NbV2B (space group Cmcm) by ML-DFT-r2SCAN -> elastic modulus c12 140 GPa
LiZr4N3 (space group P63/mmc) by ML-DFT-r2SCAN -> elastic modulus c12 91 GPa
PdCa2Zn6 (space group P6/mmm) by ML-DFT-r2SCAN -> elastic modulus c12 52 GPa
SeGe4Au (space group Pmma) by ML-DFT-r2SCAN -> elastic modulus c12 39 GPa